The following values are all machine-learning estimates of the named functional's results, rather than calculations or measurements. Some random noise has been added.

This section concerns CaF2(110) (fluorite structure) covered first with 12.9 atoms/nm² of S and then with La(111) (remark: not checked against measurements), whose relaxed separation energy per unit area in ML-estimated r2SCAN is 0.3 J/m2.
The work of separation (relaxed separated slabs minus the joined interface, per unit area, with the impurity on its preferred side) obtained with ML-estimated r2SCAN for the Sb(0001)/X1 oxyorthosilicate-type La2SiO5(100) boundary decorated with 1.9 O atoms per square nanometre (remark: not checked against measurements) is about 0.5 J/m².
For a layer of Au(001) on a substrate of MoB2(10-14) (rhombohedral MoB2 structure) with a sheet density of 1.1e15 F atoms per cm² sandwiched between them (remark: not checked against measurements), the work of separation (relaxed separated slabs minus the joined interface, per unit area, with the impurity on its preferred side) expected from ML-estimated r2SCAN is 0.1 J/m².
With ML-estimated r2SCAN+rVV10, the relaxed work of separation for an overlayer of Cu(001) on N-ended tungsten carbide-type TaN(0001) with 0.31 ML of F at the buried interface (remark: this method has passed no lab check, and failed one on pairs that react) is 1.69 J/m².
[ML-estimated r2SCAN+rVV10] The work of adhesion (energy per area to part the interface into relaxed surfaces, leaving the impurity where the energy is lower) for Au(111) in contact with TiSi(001) (FeB structure) across an interface containing C at 0.71 monolayer coverage (remark: this method has passed no lab check, and failed one on pairs that react) is 1.0 J/m².
The entry for the interface between Pb(111) and Ti-ended Ti5Si3(10-11) (Mn5Si3 structure) containing H at 5.7 atoms per nm² (remark: not checked against measurements) records the ML-estimated r2SCAN separation energy per unit area (after relaxation, impurity kept on the side that minimizes the energy) as 1.0 J/m².
The work of adhesion (energy per area to part the interface into relaxed surfaces, leaving the impurity where the energy is lower) for an interface holding Mg at a dose of 1.0e15 cm^-2 between Sn(100) and Al-ended V2AlC(0001) (211 MAX structure) (remark: this method has passed no lab check, and failed one on pairs that react), according to ML-estimated r2SCAN+rVV10, is 1.6 J/m2.
For an interface holding 3.7 atoms of N per square nanometre between Ag(001) and MoO2(100) (tugarinovite structure) (remark: this method has passed no lab check, and failed one on pairs that react), the relaxed interfacial work of separation at the ML-estimated r2SCAN+rVV10 level of theory is 1.3 J/m2.
The predicted relaxed separation work for Sb(0001)/Ti-ended 211 MAX-type Ti2SnC(0001) with Zr at a coverage of 0.43 ML between film and substrate (remark: this method has passed no lab check, and failed one on pairs that react), using ML-estimated r2SCAN+rVV10, is about 3.3 J/m².
Density functional theory with ML-estimated r2SCAN puts the relaxed work of separation (impurity left on the energetically preferred surface) for Ti(0001) on SnO2(110) (rutile structure) with a sheet density of 9.3e14 Cr atoms per cm² where the two meet (remark: not checked against measurements) at 5.3 J/m2.
In ML-estimated r2SCAN, the relaxed separation work (lower of the values for leaving the impurity on the film or on the substrate) associated with an overlayer of Cu(001) on α-MoB-type MoB(112) with H impurities at 1.4e15 cm⁻² at the buried interface (remark: not checked against measurements) is about 1.44 J/m2.
The ML-estimated r2SCAN+rVV10 film-substrate work of separation (including relaxation, with the impurity remaining on the surface where it is more stable) for the Rh(111)/PdCoO2(01-12) (delafossite structure) stack with 11.6 atoms of Cr per square nanometre between the layers (remark: this method has passed no lab check, and failed one on pairs that react) is about 3.82 J/m².
The impurity-modified work of separation obtained with ML-estimated r2SCAN for Ni(001) bonded to β-YF3-type YF3(111) with 1.3e15 atoms/cm² of Ti in between (remark: not checked against measurements) is 1.3 J/m2.
